Values estimated by a neural network for known or invented materials

amorphous Si71Al21Ti8 oxynitride with 37% N by ML-HSE06 (remark: a learned potential made the glass) -> estimated gap with tail states 3.26 eV
a-Ge11Te89 by ML-r2SCAN+D3 (remark: a learned potential made the glass) -> estimated gap without tail states 0.89 eV
amorphous 79SiO2·21SrO by ML-r²SCAN (remark: a learned potential made the glass) -> estimated gap with tail states 4.34 eV
a-Te76S24 by ML-r2SCAN+D3 (remark: a learned potential made the glass) -> estimated gap without tail states 0.91 eV
amorphous 75.4Al2O3·24.6SiO2 by ML-HSE06 (remark: a learned potential made the glass) -> estimated gap with tail states 5.34 eV
amorphous 65.8SiO2·19.5Al2O3·14.8Y2O3 by ML-HSE06 (remark: a learned potential made the glass) -> estimated gap with tail states 5.74 eV
amorphous 91.9SiO2·7.1MgO·1Al2O3 by ML-HSE06 (remark: a learned potential made the glass) -> estimated gap with tail states 5.99 eV
amorphous Y44Si37Sc19 oxynitride with 10% N by ML-r²SCAN (remark: a learned potential made the glass) -> estimated gap with tail states 3.81 eV
a-Ga37Sb10Te14Se39 by ML-HSE06 (remark: a learned potential made the glass) -> estimated gap without tail states 2.09 eV
a-Ge47Te53 by ML-HSE06 (remark: a learned potential made the glass) -> estimated gap without tail states 1.21 eV
a-Ta0.57Si0.36La0.07O1.196N0.703 by ML-HSE06 (remark: a learned potential made the glass) -> estimated gap with tail states 3.32 eV
a-Ge13Se87 by ML-HSE06 (remark: a learned potential made the glass) -> estimated gap without tail states 2.32 eV